Estimated by a model fitted to DFT

Compound; Symmetry; Case; Theory; Remark; Result
bulk 2H-MoS2; P6_3/mmc, hexagonal; diffusion of interstitial oxygen, q=-2; ML-HSE06; -; migration barrier 1.65 eV
A-La2O3; -; Ca_La–V_La complex; ML-predicted HSE06; -; binding energy (positive if they attract) (Ca_La(-1) + v_La(-3) → Ca_La–v_La(-4)) -0.31 eV
diamond cubic Si; -; defect pair of a substitutional vanadium impurity and a nitrogen interstitial defect; ML-predicted HSE06; shallow levels aren't counted; transition level above valence band (+1/0) 0.05 eV
4H-SiC; P6_3mc, hexagonal; vacancy-assisted diffusion of substitutional arsenic on silicon sites, q=0; ML-estimated r2SCAN; -; migration barrier 4.52 eV
bixbyite In2O3; -; Fe_In–N_O complex; estimated HSE06; -; binding energy (positive if they attract) (between neutral defects) 0.35 eV
HfO2; Pca21; Ti on Hf's site next to interstitial Fe; surrogate HSE06; shallow levels aren't counted; transition level above valence band (-2/-4) 5.74 eV
wurtzite AlN; P6_3mc, hexagonal; Li_Al–Sn_Al complex; estimated HSE06; -; binding energy (positive if they attract) (Li_Al(-2) + Sn_Al(-1) → Li_Al–Sn_Al(-3)) -0.57 eV
ordered Hf0.5Zr0.5O2; Pc, monoclinic; As_Hf–S_O complex, alloy in an ordered configuration; surrogate HSE06; shallow levels aren't counted; transition level below conduction band (+1/-1) 1.95 eV
alpha-Al2O3; -; La_Al–O_Al complex; surrogate HSE06; -; binding energy (positive if they attract) (La_Al(0) + O_Al(-3) → La_Al–O_Al(-3)) 1.43 eV
tetragonal SrTiO3; I4/mcm, tetragonal; Li_Sr–Na_Sr complex; estimated HSE06; shallow levels aren't counted; transition level above valence band (0/-2) 0.46 eV
CuAu-I ordered InGaAs2; P-4m2; C on Ga's site next to Sn on Ga's site, an ordered alloy; estimated HSE06; -; binding energy (positive if they attract) (C_Ga(+1) + Sn_Ga(+1) → C_Ga–Sn_Ga(+2)) -0.2 eV
tungstenite (WS2); P6_3/mmc, hexagonal; Cl_i–Li_i complex; ML-predicted HSE06; -; binding energy (positive if they attract) (Cl_i(0) + Li_i(+1) → Cl_i–Li_i(+1)) 0.25 eV
beta-Si3N4; P63/m; Mg on Si's site next to Sb on Si's site; ML-predicted HSE06; shallow levels aren't counted; transition level above valence band (+1/0) 0.28 eV
α-GaN; -; F_N–Y_Ga complex; estimated HSE06; -; binding energy (positive if they attract) (F_N(+2) + Y_Ga(0) → F_N–Y_Ga(+2)) 0.51 eV
zinc-blende GaAs; F-43m; Sb on Ga's site next to interstitial C; surrogate HSE06; -; binding energy (positive if they attract) (Sb_Ga(+2) + C_i(-1) → Sb_Ga–C_i(+1)) 0.88 eV
monoclinic ZrO2; P2_1/c, monoclinic; Na_Zr–Sn_Zr complex; surrogate HSE06; shallow levels aren't counted; transition level below conduction band (-1/-3) 3.47 eV
InGaZnO4 (indium gallium zinc oxide); P2/m, monoclinic; Ca_In–P_Zn complex, alloy in an ordered configuration; ML-HSE06; shallow levels aren't counted; transition level above valence band (+2/0) 2.61 eV
α-quartz SiO2; P3221; Y on Si's site next to interstitial N; ML-HSE06; -; binding energy (positive if they attract) (Y_Si(-1) + N_i(0) → Y_Si–N_i(-1)) 0.65 eV
C; Fd-3m; O migration by the vacancy mechanism, diamond-cubic, on C's site, paired with a vacancy of C, charge -2; surrogate r2SCAN; -; migration barrier 5.87 eV
zinc-blende ZnSe; F-43m, cubic; vacancy-assisted diffusion of substitutional germanium on zinc sites, q=0; surrogate HSE06; -; migration barrier 1.78 eV
rock-salt ZrN; Fm-3m, cubic; vacancy-assisted diffusion of substitutional chromium on zirconium sites; ML-r2SCAN; -; migration barrier 3.73 eV
Ga2O3; C2/m; Re migration by the vacancy mechanism, β-phase, on Ga's site, paired with a vacancy of Ga, charge -4; estimated HSE06; -; migration barrier 2.42 eV
zinc-blende BN; -; La_B–Nb_B complex; ML-HSE06; shallow levels aren't counted; transition level above valence band (+1/0) 3.76 eV
zinc-blende SiGe; F-43m; Si on Ge's site next to Zr on Ge's site, an ordered alloy; ML-estimated HSE06; -; binding energy (positive if they attract) (Fermi level at the valence band's top) 0.07 eV
zinc-blende AlAs; F-43m, cubic; diffusion of interstitial tungsten, q=+3; ML-HSE06; -; migration barrier 1.82 eV
CaF2; Fm-3m; Se on F's site next to interstitial H; ML-estimated HSE06; shallow levels aren't counted; transition level above valence band (+2/+1) 2.67 eV
GaP; F-43m; As migration by the vacancy mechanism, zinc-blende, on P's site, paired with a vacancy of P, charge +1; ML-HSE06; -; migration barrier 2.86 eV
GeO2; P3121; B migration by the interstitial mechanism, α-quartz, charge +3; ML-predicted HSE06; -; migration barrier 0.87 eV
diamond-cubic Ge; Fd-3m, cubic; S_Ge–Te_Ge complex; ML-predicted HSE06; -; binding energy (positive if they attract) (between neutral defects) 1.67 eV
2H-WSe2; -; Ca_W–Li_W complex; ML-HSE06; -; binding energy (positive if they attract) (Ca_W(-1) + Li_W(-1) → Ca_W–Li_W(-2)) 1.48 eV